Machine-learning estimates, not calculations

| Crystal | Method | W_sep [J/m²] |
|---|---|---|
| cubic Ge (111)/B1 KI (100) interface | estimated r²SCAN+rVV10 | 0.35 |